Estimates, from a fitted model

Each compound, then its ML-estimated c lattice parameter [ångströms]
trigonal MgPd10As3 (P-3m1) 5.20
P63/mmc Zr4FeS8 11.39
tetragonal CaCu2P2 (P4/nmm) 9.08
trigonal Ge0.5Sn0.5Bi4Te7 (P-3m1) 26.46
trigonal KNdH2Cr2O9 (P3_121) 9.62
tetragonal BaF4 (I4/mmm) 6.77
tetragonal PdGaBr4 (P-42c) 9.48
tetragonal DyTi0.3Hf0.7Ge (P4/nmm) 8.43
trigonal Cs2NiC2 (P-3m1) 5.66
tetragonal SrAu9Ga4 (I4/mcm) 9.92
hexagonal ErPt1.5865P0.0835 (P6/mmm) 7.79
rhombohedral K4Sn2Au7 (R-3m) 21.55
tetragonal Y2Zn2GeSe7 (P-42_1m) 6.83
trigonal SrC2(ZrN)6 (P-3) 11.29
tetragonal SrAg1.2Ge2.8 (I4/mmm) 11.57
P63/mmc NbSiAg 5.25
tetragonal YZn2Ge2 (I4/mmm) 9.44
tetragonal Ca2CoO3F (I4/mmm) 13.85
R-3c Ga1.9Bi0.1O3 17.69
trigonal CsK2O8P2Tb (P-3m1) 8.55
rhombohedral Na3VH12O10 (R3) 9.70
I41/a NaDyF4 10.05
rhombohedral Li2SrCd2Ge2 (R-3m) 19.00
tetragonal Bi0.17Y0.83VO4 (I4_1/amd) 6.59